Machine-learning estimates, not calculations

[ML-predicted r2SCAN+rVV10] ZnAl2O4(110) (Fd-3m)/PbS(110) (Fm-3m): work of separation = 0.92 J/m²
[ML-predicted r2SCAN+rVV10] Ti5Si3(0001) (P6_3/mcm)/Pt2B(0001) (P6_3/mmc): work of separation = 4.35 J/m²